Surrogate-model predictions

ML-DFT-HSE06 predicts that Ge on Al's site next to Mn on Al's site in wurtzite AlN (P63mc) has a complex binding energy (isolated defects minus complex) for (Ge$_{Al}$–Mn$_{Al}$)[+] from Ge$_{Al}$[+] + Mn$_{Al}$[0] of 0.06 eV.
ML-DFT-HSE06 predicts that Al on Ge's site next to In on Ge's site in diamond-cubic Ge (Fd-3m) has a complex binding energy (isolated defects minus complex) for (Al$_{Ge}$–In$_{Ge}$)[2-] from Al$_{Ge}$[-] + In$_{Ge}$[-] of -0.64 eV.
ML-DFT-r2SCAN gives diffusion of interstitial titanium in beryllium oxide (P6$_3$mc) (wurtzite, net charge +4) a migration barrier of 2.46 eV.
surrogate DFT-HSE06 gives a defect pair of a boron atom occupying a silicon lattice site and a silicon-on-oxygen antisite defect in α-quartz silica (remark: shallow levels aren't counted) a (3+/2+) charge transition level above the VBM of 1.14 eV.
ML-DFT-HSE06 gives a defect pair of a platinum atom occupying a germanium lattice site and an interstitial hydrogen atom in zincblende SiGe (an ordered alloy) a complex binding energy (isolated defects minus complex) for neutral defects of 1.32 eV.
ML-estimated DFT-HSE06 predicts that diffusion of the Zr$_{Zn}$-V$_{Zn}$ complex in zinc oxide (P6$_3$mc) (wurtzite, net charge 0) has a migration barrier of 1.57 eV.
surrogate DFT-HSE06 predicts that a defect pair of a silicon atom occupying a germanium lattice site and a tellurium atom occupying an oxygen lattice site in α-quartz germanium dioxide (remark: shallow levels aren't counted) has a (+/0) charge transition level above the VBM of 1.96 eV.
estimated DFT-HSE06 predicts that Be on Hf's site next to N on O's site in monoclinic HfO2 (P21/c) (remark: shallow levels aren't counted) has a (3+/2+) charge transition level above the VBM of 1.48 eV.
surrogate DFT-HSE06 gives a defect pair of a chlorine atom occupying an arsenic lattice site and a zirconium atom occupying an aluminum lattice site in zincblende aluminum arsenide (remark: shallow levels aren't counted) a (3+/2+) charge transition level above the VBM of 0.69 eV.
ML-DFT-HSE06 predicts that a defect pair of a scandium atom occupying an indium lattice site and a missing gallium atom in CuAu-I ordered InGaAs$_2$ (an ordered alloy) (remark: shallow levels aren't counted) has a (-/2-) charge transition level below the CBM of 0.3 eV.
ML-DFT-HSE06 gives a defect pair of an interstitial hydrogen atom and an interstitial sodium atom in 4H-silicon carbide a complex binding energy (isolated defects minus complex) for n-type limit, E$_F$ = E$_c$ of 0.9 eV.
estimated DFT-HSE06 gives a defect pair of a zinc atom occupying a boron lattice site and an interstitial potassium atom in c-boron nitride a complex binding energy (isolated defects minus complex) for neutral defects of 5.97 eV.